Estimated by a model fitted to DFT

Formula & Space group & Case & Functional & Remark & Result \\
\hline
tetragonal SrTiO3 & - & La at a site normally held by Ti in the first coordination shell of the Zr_Sr substitutional defect & ML-predicted HSE06 & shallow levels aren't counted & transition level above valence band (0/-1) 3.38 eV \\
SiC & P63mc & Bi hopping via vacancies, 4H, on Si's site, paired with a vacancy of Si, charge 0 & ML-HSE06 & - & kinetic barrier to long-range diffusion 5.71 eV \\
MgO & Fm-3m & interstitial Be diffusion, rock-salt, charge 0 & ML-predicted HSE06 & - & migration enthalpy 1.8 eV \\
zinc-blende GaAs & - & Fe substituting for Ga directly beside a vacancy on the As sublattice & ML-predicted HSE06 & shallow levels aren't counted & E(+2/0) − E_VBM 0.19 eV \\